The numbers that follow are not calculations or measurements: all are machine-learned estimates of what the specified method would give. Some random noise has been added.

For the association energy for neutral pair from neutral constituents (> 0 is attractive) of a defect pair of a Si-for-Ge substitution and a Mg-for-Ge substitution in rutile GeO2, estimated HSE06 yields about 0.9 eV.
As for a complex of a titanium interstitial defect and substitutional antimony on the carbon site in zinc-blende silicon carbide, the complex binding energy (neutral pair from neutral constituents, energy released on pairing) with estimated HSE06 comes out at 0.2 eV.
For the Se_S substitutional defect and Al substituting for Mo in adjacent positions in the ML MoS2 lattice, estimated HSE06 gives the pair binding energy (energy of the isolated neutral defects minus that of the neutral pair) as 0.3 eV.
Density functional theory with estimated HSE06 puts the pairing energy (> 0 is attractive) for neutral defects for interstitial Na next to interstitial Nb in α-quartz SiO2 (P3221) at 0.5 eV.
This section concerns the chromium–boron complex (Cr$_{\mathrm{Si}}$–B$_{\mathrm{Si}}$) in tetragonal ZrSiO$_{4}$ (zirconium(IV) silicate) (I4$_{1}$/amd, No. 141), whose binding energy (neutral defects, positive means attraction) in estimated HSE06 is 1.8 eV.
Note on the Cd–S complex (Cd_Zn–S_i) in InGaZnO4 (#10, ordered alloy structure): pair binding energy (neutral defects, energy released on pairing) with estimated HSE06 is 0.8 eV.
Within the estimated HSE06 approximation, the pair binding energy for neutral defects (positive means attraction) for As on Zn's site next to interstitial Hf in zinc-blende ZnSe (F-43m) takes the value 2.8 eV.
The estimated HSE06 number for the binding energy (positive if they attract) (between neutral defects) of Au at an interstitial site paired with Pt at an interstitial site in magnesium monoxide is about 4.24 eV.
The table lists the estimated HSE06 association energy for neutral defects (energy cost of separating the pair) for Nb_i–N_O in quartz (SiO2) (P3_221) as about 6.6 eV.
System: a ruthenium–chromium defect pair (Ru_i–Cr_i) in zinc-blende gallium antimonide (F-43m, #216); functional: estimated HSE06; pairing energy for neutral defects (isolated defects minus complex): 2.3 eV.
Density functional theory with estimated HSE06 puts the pair binding strength (energy by which the neutral pair lies below its separate neutral constituents) for ML MoS2 containing an adsorbed Ag atom and an adsorbed Pt atom as nearest neighbours at 1.5 eV.
For reference, the estimated HSE06 binding energy (positive if they attract) (between neutral defects) for the Sb–Pt complex (Sb_{O}–Pt_{Ti}) in tetragonal SrTiO3 is 1.6 eV.
